The following values are all machine-learning estimates of the named functional's results, rather than calculations or measurements. Some random noise has been added.

Modelling Cr on SiGe(001) with substitutional bismuth at the interface (remark: an idealized interface) with estimated r²SCAN, one finds that the dopant segregation energy (best interface site relative to the semiconductor interior, negative if the interface is preferred) is -0.78 eV.
Estimated r²SCAN interface segregation energy for beryllium on a host lattice site in the interfacial region of TiSi/Ge(110) (remark: an idealized interface): about -1.03 eV.
Question: For an extra palladium atom between lattice sites placed at the NiP3-on-Si(110) interface (remark: an idealized interface), what is the interfacial segregation energy in estimated r²SCAN? Answer: about -1.5 eV.
For the interface segregation energy for zinc at an interstitial site located at the Si(001)/Ta0.9Nb0.1O2.5 boundary (remark: an idealized interface; a learned potential made the glass), the estimated r²SCAN value is -0.90 eV.
The segregation energy (best interface site versus semiconductor bulk, negative values favour pile-up) for the Nb6C5 (relaxed from COD 1536531)/Si(111) heterointerface hosting tungsten at an interstitial site (remark: an idealized interface), according to estimated r²SCAN, is about -2.7 eV.
For one zirconium atom in an interstitial position at an interface site in the ScAs/Si(001) stack (remark: an idealized interface), estimated r²SCAN gives the bulk-to-interface segregation energy as about -1.5 eV.
Here the interfacial segregation energy (energy at the preferred interface site, taking the semiconductor interior as zero) for a single zirconium interstitial in the interfacial region of Hf4CuSi4/Si(001) (remark: an idealized interface) is given by estimated r²SCAN as -2.9 eV.
Within the estimated r²SCAN approximation, the segregation energy (best interface site versus semiconductor bulk, negative values favour pile-up) for the Er (hcp)/Si(001) heterointerface hosting an extra sulfur atom between lattice sites (remark: an idealized interface) takes the value -6.90 eV.
In the case of hafnium at an interstitial site at the interface that Si(110) forms with RuO2 (remark: an idealized interface), the segregation energy from estimated r²SCAN is about -3.4 eV.
